Surrogate-model predictions

Zr2InN(0001)/CoGa3(111) by ML-r2SCAN+rVV10 → work per unit area to separate the interface into two free surfaces 3.65 J/m^2
WC(11-20)/TeO2(101) by ML-r2SCAN+rVV10 (remark: this method failed a lab check: work of separation) → work per unit area to separate the interface into two free surfaces 2.26 J/m^2